- Ca6NiPtO8 in P2, O self-interstitial, in the growth regime where the defect forms most readily: ML-r²SCAN with HSE06 band edges (remark: further charges may be stable) midgap formation energy 0.90 eV
- ThIrSi3 in I4mm: ML-PBEsol with spin–orbit coupling room-temperature resistivity 33.9 μΩ cm
- CaVSbNO8 in P-31c, at a temperature of 300 K: ML-r2SCAN lattice thermal conductivity without isotope scattering 4.4 W/mK
- Li3LaN2 in Pmc21: ML-r2SCAN average electron effective mass 0.75 mₑ